Surrogate-model predictions

Within ML-HSE06, the 1NN complex of the Sc-on-Ga substitution with the F_i defect in zinc-blende GaSb (remark: shallow levels aren't counted) is found to have a ε(+1/-1) − E_V of 0.07 eV.
One Mn atom in place of a host Al atom and a single Mo atom replacing Al on neighbouring sites in wurtzite AlN in P63mc was studied in estimated HSE06 (remark: shallow levels aren't counted), where its +3/+2 level relative to the VBM equals 0.59 eV.